Rough figures, taken from calculations and perturbed at random.

We consider Y migration by the vacancy mechanism in SnO2 (P42/mnm, rutile, on Sn's site, paired with a vacancy of Sn, charge -5) (remark: r2SCAN's barrier changed by -0.40 eV from the smaller supercell to the larger, so it may not be converged in the cell's size; The guest and the vacancy have formal charges of one sign, so they may repel, and be kept together only by the definition), for which the approximate DFT-r2SCAN maximum saddle-point energy of jumps in which the solute moves is about 2.08 eV.
[approximate DFT-HSE06] The maximum saddle-point energy of jumps in which the solute moves for Si-vacancy-assisted migration of Si-site B in silicon carbide (P63mc, hexagonal, 4H, charge state -2, unpaired electrons: 3) is about 3.27 eV.
If you need the maximum saddle-point energy of jumps in which the solute moves for Y-vacancy-assisted migration of Y-site Zr in yttrium oxyfluoride (R-3m, rhombohedral, rhombohedral, charge state -2) (remark: In r2SCAN the search met a form with two or more host atoms on other elements' sites, 3.0 eV under the path's top), approximate DFT-HSE06 gives 2.70 eV.
Q: What is the approximate DFT-r2SCAN maximum saddle-point energy of jumps in which the solute moves for Cu-vacancy-assisted migration of Cu-site Ge in copper? A: 0.4 eV.
Result for Ti-vacancy-assisted migration of Ti-site Ru in titanium monocarbide (Fm-3m, cubic, rock-salt) (remark: The search reached its limit of time before it had tried every likely hop, so a lower path is likelier than usual; The C atoms round a vacancy of Ti can bond to each other in many ways, of which a search meets only some), approximate DFT-r2SCAN level, maximum saddle-point energy of jumps in which the solute moves: about 5.1 eV.
Modelling Si-vacancy-assisted migration of Si-site As in silicon carbide (P63mc, hexagonal, 4H, charge state -2, unpaired electrons: 1) with approximate DFT-r2SCAN, one finds that the maximum saddle-point energy of jumps in which the solute moves is 2.4 eV.
We report the approximate DFT-HSE06 maximum saddle-point energy of jumps in which the solute moves for O-vacancy-assisted migration of O-site Cl in yttrium aluminum garnet (Ia-3d, cubic, garnet, charge state +1) (remark: At the highest saddle the closed shell isn't the lowest electronic state) as about 3.10 eV.
Here the maximum saddle-point energy of jumps in which the solute moves for Ti-vacancy-assisted migration of Ti-site Si in titanium (P63/mmc, hexagonal, hcp) is given by approximate DFT-r2SCAN as about 1.20 eV.
The approximate DFT-r2SCAN maximum saddle-point energy of jumps in which the solute moves for Hf-vacancy-assisted migration of Hf-site Zr in hafnia (P21/c, monoclinic, monoclinic, charge state -4) is 1.9 eV.
At the approximate DFT-HSE06 level, the maximum saddle-point energy of jumps in which the solute moves for Ga-vacancy-assisted migration of Ga-site Ti in gallium(III) arsenide (charge state -2) is 0.97 eV.
The approximate DFT-HSE06 value of the maximum saddle-point energy of jumps in which the solute moves for O-vacancy-assisted migration of O-site C in gallium(III) oxide (C2/m, monoclinic, β-phase, charge state 0) is about 2.23 eV.
Going by approximate DFT-r2SCAN, the maximum saddle-point energy of jumps in which the solute moves for Nb-vacancy-assisted migration of Nb-site Ag in niobium metal should be 0.02 eV.
For the maximum saddle-point energy of jumps in which the solute moves for vanadium migration by the vacancy mechanism in ZrN (Fm-3m, rock-salt, on Zr's site, paired with a vacancy of Zr) (remark: The lowest form has the vacancy as far from the guest as the definition allows, so they may repel, and be kept together only by the definition), the approximate DFT-r2SCAN value is 3.2 eV.
Going by approximate DFT-r2SCAN, the maximum saddle-point energy of jumps in which the solute moves for Li migration by the vacancy mechanism in BeO (P63mc, wurtzite, on Be's site, paired with a vacancy of Be, charge -3) (remark: The guest and the vacancy have formal charges of one sign, so they may repel, and be kept together only by the definition) should be about 0.91 eV.
Q: What is the approximate DFT-r2SCAN maximum saddle-point energy of jumps in which the solute moves for Co-vacancy-assisted migration of Co-site Mn in cobalt (P63/mmc, hexagonal, hcp)? A: 0.09 eV.
The maximum saddle-point energy of jumps in which the solute moves obtained with approximate DFT-HSE06 for Zn-vacancy-assisted migration of Zn-site Sn in zinc(II) oxide (charge state 0) is about 1.36 eV.
